| formula | space group | case | theory | result |
|---|---|---|---|---|
| Ag₃Ca₅IrSb₃Si₃ | P2₁/m, monoclinic | - | ML-r2SCAN | bulk/shear modulus ratio 1.87 |
| PdSi₂Y | Immm, orthorhombic | - | ML-r2SCAN | Young's modulus 167 GPa |
| Al₅Cu₂ | C2/c, monoclinic | - | ML-r2SCAN | imaginary dielectric function ε2 (interband only) at 1.25 eV 57.2 |
| BrCo₂H₃O₃ | C2/m, monoclinic | neutral vacant O site | ML-r2SCAN+U | total magnetic moment change ΔM upon vacancy formation 0.007 Bohr magnetons |
| BIr | Cmcm, orthorhombic | - | ML-r2SCAN | Young's modulus 232 GPa |
| CsFeMoO₇Ti | C2, monoclinic | - | ML-r2SCAN | highest polar LO phonon frequency 886 cm-1 |
| Ag₂K₂PuS₄ | C2/m, monoclinic | - | ML-r2SCAN | mass density 5.01 g/cm^3 |
| C₇H₁₆BrIrO₄ | P2₁, monoclinic | - | ML-r2SCAN+rVV10 | estimated derivative of the smallest direct gap with respect to ln V -0.07 eV |
| CuNb₃Se₈Tb₂ | R3m, rhombohedral | - | ML-r2SCAN and PBEsol+U | largest energy harvesting figure of merit e31,f²/ε 0.32 GPa |
| Y5Al2B2N9 | Fmm2 | - | ML-r2SCAN shifted to the HSE06 gap | theoretical maximum power conversion efficiency of a 0.5 μm thick solar cell from direct absorption 7.3 % |
| Cs₉I₁₇Li₇Rb | Cmcm, orthorhombic | - | ML-r2SCAN and r2SCAN+rVV10 | ionic dielectric constant 3.49 |
| Na₃SbSi₄ | P4̄2₁c, tetragonal | (1 0 1)-oriented surface | ML-r2SCAN | estimated surface electronic gap 0.54 eV |